formula & space group & method & static refractive index n(0) \\
\hline
BeHfTe$_{4}$Tl$_{2}$ & I$\bar{4}$2m, no. 121 & ML-r²SCAN shifted to the HSE06 gap+SOC & 3.3 \\
AgBr$_{4}$Cu$_{2}$Li & I$\bar{4}$2m, no. 121 & ML-r²SCAN+rVV10 shifted to the HSE06 gap & 2.0 \\
BaK$_{2}$Np$_{2}$O$_{7}$ & I4/mmm, no. 139 & ML-r²SCAN shifted to the HSE06 gap & 1.9 \\
RbClO4 & I41/a & ML-r²SCAN shifted to the HSE06 gap & 1.53 \\
Ge$_{3}$O$_{4}$ & Pbam, no. 55 & ML-r²SCAN shifted to the HSE06 gap & 2.2 \\
FeHfIn$_{2}$O$_{6}$ & P1, no. 1 & ML-r²SCAN+U shifted to the HSE06 gap & 2.0 \\
Bi$_{4}$Se$_{7}$Sn & P2$_{1}$/m, no. 11 & ML-r²SCAN+rVV10 shifted to the HSE06 gap & 4.0 \\
Ag$_{2}$Al$_{2}$Ca$_{3}$CdF$_{16}$ & P222$_{1}$, no. 17 & ML-r²SCAN shifted to the HSE06 gap & 1.48 \\
K6NaFe5H21 & C2221 & ML-r²SCAN shifted to the HSE06 gap & 1.9 \\
Br$_{4}$Cl$_{8}$Np$_{6}$S$_{15}$ & P3m1, no. 156 & ML-r²SCAN+rVV10 shifted to the HSE06 gap & 2.2 \\
Ba$_{3}$Nb$_{2}$O$_{9}$Sr & P6$_{3}$/m, no. 176 & ML-r²SCAN shifted to the HSE06 gap & 2.0 \\
DyK$_{3}$Te$_{6}$Tm$_{2}$ & C2/m, no. 12 & ML-r²SCAN+rVV10 shifted to the HSE06 gap & 2.5 \\